Surrogate-model predictions

Within ML-r²SCAN+rVV10, hexagonal MoC(10-10)/tetragonal SmSF(001) (remark: this method failed a lab check: work of separation) is found to have a work of separation of 1.09 J/m². TaN(11-20) (P-62m)/cubic RuAl(100) was studied in ML-r²SCAN+rVV10, where its work of separation equals 4.77 J/m². Within ML-r²SCAN+rVV10, Pm-3m HoTl(110) on Fm-3m LiCl(100) (remark: this method failed a lab check: work of separation) is found to have a work of separation of 0.51 J/m². Within ML-r²SCAN+rVV10, chalcopyrite AgAlTe2(110)/hexagonal CdSe(11-20) is found to have a work of separation of 0.28 J/m². fcc Co(100)/orthorhombic Sb2Se3(100) was studied in ML-r²SCAN+rVV10 (remark: this method failed a lab check: work of separation), where its work of separation equals 2.44 J/m². Within ML-r²SCAN+rVV10, orthorhombic PtF4(110)/hexagonal TlInS2(0001) is found to have a work of separation of 1.36 J/m². orthorhombic Ni2Ge(100)/A15 Nb3Au(100) was studied in ML-r²SCAN+rVV10, where its work of separation equals 3.89 J/m². cubic HoTl(100)/monoclinic Al2O3(100) was studied in ML-r²SCAN+rVV10 (remark: this method failed a lab check: work of separation), where its work of separation equals 1.18 J/m². zinc-blende BeTe(110)/orthorhombic LaGaO3(100) was studied in ML-r²SCAN+rVV10, where its work of separation equals 1.78 J/m². Within ML-r²SCAN+rVV10, rhombohedral RbTmS2(10-11)/rhombohedral KLuS2(10-11) is found to have a work of separation of 1.16 J/m². Within ML-r²SCAN+rVV10, tetragonal LaOF(100)/CaFe2O4-type SrIn2O4(001) is found to have a work of separation of 1.08 J/m². Within ML-r²SCAN+rVV10, TiSi2(001) (Fddd)/cubic DyH2(111) is found to have a work of separation of 2.09 J/m². Within ML-r²SCAN+rVV10, D0a TaNi3(010)/fcc Cu(110) is found to have a work of separation of 4.16 J/m². Within ML-r²SCAN+rVV10, tetragonal Mo2B(211)/orthorhombic LaAsTe(001) (remark: this method failed a lab check: work of separation) is found to have a work of separation of 2.06 J/m². rhombohedral KYS2(0001)/trigonal HfS2(0001) was studied in ML-r²SCAN+rVV10, where its work of separation equals 0.26 J/m². Within ML-r²SCAN+rVV10, bcc Nb(100)/hexagonal Y5Ge3(10-10) is found to have a work of separation of 2.93 J/m².